Learned estimates of DFT results for materials that may not exist (not calculations)

NbPd₁₂Sn₃ (space group #123) was studied in ML-DFT (r2SCAN), where its ε″(633 nm) equals 35.2.